Estimated by a model fitted to DFT

We ran surrogate r2SCAN+rVV10 on P-4m2 InGaP2(112) [zincblende (110)] on F-43m BP(110) and found that its work of separation per unit area is 1.71 J m-2. We ran surrogate r2SCAN+rVV10 on Zr (0001) [P6_3/mmc] deposited on TiSi2 (010) [Fddd] and found that its work of separation per unit area is 3.55 J m-2.